Estimates, from a fitted model

# ML-estimated low-frequency dielectric constant; ML-estimated T_m [K]; ML-estimated maximum zone-centre phonon frequency [cm^-1]; ML-estimated compression modulus [gigapascals]
Mg1 O7 Sn2 Zn2 is 11 1820 711 171
Sr3Nb2ZnO9 is 46 1968 823 146
Ca3GaSbMoO9 is 14 1450 871 70
Ca1 Cu3 O12 Zr4 is 45 2059 738 190
NaCa2InBr8 is 7.5 761 239 17.4
I2 Ni3 O6 Te2 is 9 1224 686 42.9
Cu3 Mo1 O6 is 10 1298 905 86
Ba2.25Ca0.75PbNiO6 is 16 1741 631 101